Task: estimate the ML-HSE06 result for Br vacancy in SrAlO2Br [Cmcm] (remark: further charges may be stable).
Answer: transition level above valence band (+1/0) 4.37 eV

Task: estimate the ML-HSE06 result for interstitial H in AgSnO(AsO4) [C2/c] (remark: further charges may be stable).
Answer: transition level above valence band (+1/0) 2.30 eV

Q: What does ML-r²SCAN with HSE06 band edges give for As on Pt's site in YPtAsO6 [P21/c] (remark: further charges may be stable)?
A: The transition level above valence band (+1/0) is 2.50 eV.

Task: estimate the ML-HSE06 result for a Nb-for-Ti substitution in SnAuTi [F-43m, #216] (remark: further charges may be stable).
Answer: transition level above valence band (+1/0) 0.58 eV

Task: estimate the ML-HSE06 result for a Bi-for-O substitution in RuZr₃Ba₂₄O₃₁S [Cm, #8] (remark: further charges may be stable).
Answer: transition level above valence band (+1/0) 1.01 eV

Task: estimate the ML-r²SCAN+rVV10 with HSE06 band edges result for a vacancy on the S sublattice in DyFrS₂ [R-3m, #166] (remark: further charges may be stable; 4f levels left out).
Answer: transition level above valence band (+1/0) 2.81 eV

Task: estimate the ML-HSE06 result for Sb on Se's site in ZrSe3 [P21/m] (remark: further charges may be stable).
Answer: transition level above valence band (+1/0) 0.38 eV

Task: estimate the ML-r²SCAN+rVV10 with HSE06 band edges result for S on Sn's site in Ca2SnS4 [P2/c] (remark: further charges may be stable).
Answer: transition level above valence band (+1/0) 0.72 eV

Task: estimate the ML-DD-RSH-CAM result for a F-for-Se substitution in GeAsSe [Pnna, #52] (remark: further charges may be stable).
Answer: transition level above valence band (+1/0) 1.36 eV

Task: estimate the ML-r²SCAN with HSE06 band edges result for a F-for-S substitution in In₂HgCu₂S₅ [Cm, #8] (remark: further charges may be stable).
Answer: transition level above valence band (+1/0) 0.71 eV

Task: estimate the ML-r²SCAN+rVV10 with HSE06 band edges result for Ba on the Ag site in ScAgBaTe₃ [P2₁/m, #11] (remark: further charges may be stable).
Answer: transition level above valence band (+1/0) 0.99 eV

Task: estimate the ML-r²SCAN with HSE06 band edges result for a W-for-Nb substitution in NbMnTe [F-43m, #216] (remark: further charges may be stable).
Answer: transition level above valence band (+1/0) 1.03 eV

Q: What does ML-HSE06 give for a Ni-for-H substitution in Ac₂HPO₂ [Imm2, #44] (remark: further charges may be stable)?
A: The transition level above valence band (+1/0) is 0.33 eV.

Task: estimate the ML-r²SCAN with HSE06 band edges result for P on Si's site in Bi2Si2O7 [C2/m] (remark: further charges may be stable).
Answer: transition level above valence band (+1/0) 2.88 eV

Task: estimate the ML-r²SCAN+rVV10 with HSE06 band edges result for a Br-for-Se substitution in CaTeSe₂ [Pm, #6] (remark: further charges may be stable).
Answer: transition level above valence band (+1/0) 0.83 eV

Task: estimate the ML-r²SCAN+rVV10 with HSE06 band edges result for a P-for-Si substitution in SiSe₂ [P2₁/c, #14] (remark: further charges may be stable).
Answer: transition level above valence band (+1/0) 1.71 eV

Task: estimate the ML-r²SCAN with HSE06 band edges result for Ba on the B site in PbBa₂B₆O₁₂ [R-3c, #167] (remark: further charges may be stable).
Answer: transition level above valence band (+1/0) 1.17 eV

Task: estimate the ML-HSE06 result for S on Se's site in Sb2SeS2 [C2/m] (remark: further charges may be stable).
Answer: transition level above valence band (+1/0) 0.01 eV

Q: What does ML-DD-RSH-CAM give for an I-for-Se substitution in SnPtSe [Pca2₁, #29] (remark: further charges may be stable)?
A: The transition level above valence band (+1/0) is 0.55 eV.

Q: What does ML-r²SCAN with HSE06 band edges give for a Cl-for-O substitution in NbO₅As [P4/n, #85] (remark: further charges may be stable)?
A: The transition level above valence band (+1/0) is 3.91 eV.

Task: estimate the ML-r2SCAN result for P on Bi's site in BiP [F-43m] (remark: further charges may be stable).
Answer: transition level above valence band (+1/0) 0.22 eV

Task: estimate the ML-r²SCAN with HSE06 band edges result for Ge on Zn's site in Zn2Ge2AsP3 [C2] (remark: further charges may be stable).
Answer: transition level above valence band (+1/0) 1.25 eV

Task: estimate the ML-r²SCAN with HSE06 band edges result for a H interstitial in CuLaSe₂ [P2₁/c, #14] (remark: further charges may be stable).
Answer: transition level above valence band (+1/0) 0.67 eV

Q: What does ML-DD-RSH-CAM give for a Nb-for-U substitution in UK₂O₄ [I4/mmm, #139] (remark: further charges may be stable)?
A: The transition level above valence band (+1/0) is 2.75 eV.

Q: What does ML-DD-RSH-CAM give for Al on Be's site in LiBeP [P4/nmm] (remark: further charges may be stable)?
A: The transition level above valence band (+1/0) is 1.88 eV.

Q: What does ML-HSE06 give for an O-for-As substitution in Sn₃As₈ [I2₁3, #199] (remark: further charges may be stable)?
A: The transition level above valence band (+1/0) is 0.50 eV.

Task: estimate the ML-r²SCAN with HSE06 band edges result for O vacancy in CoNb3(PO4)6 [P1] (remark: further charges may be stable).
Answer: transition level above valence band (+1/0) 2.83 eV

Task: estimate the ML-HSE06 result for a Si interstitial in ZrSiO₄ [F-43m, #216] (remark: further charges may be stable).
Answer: transition level above valence band (+1/0) 4.78 eV

Q: What does ML-r²SCAN with HSE06 band edges give for La on the Mg site in InMgLa₃S₇ [P6₃, #173] (remark: further charges may be stable)?
A: The transition level above valence band (+1/0) is 2.86 eV.

Task: estimate the ML-r²SCAN with HSE06 band edges result for Cl on S's site in IrSiS [P21/c] (remark: further charges may be stable).
Answer: transition level above valence band (+1/0) 1.53 eV

Task: estimate the ML-DD-RSH-CAM result for an Al-for-Mg substitution in ZnMgSeS [P3m1, #156] (remark: further charges may be stable).
Answer: transition level above valence band (+1/0) 3.75 eV

Task: estimate the ML-HSE06 result for O on Se's site in Hf3In2Sb2Se9 [Cmcm] (remark: further charges may be stable).
Answer: transition level above valence band (+1/0) 0.01 eV